# Machine-learning estimates

Calculations on the (0001) surface of GaSnF7 (space group R-3) with ML-r²SCAN+U+rVV10 yield a γ_surf of 0.70 J m-2.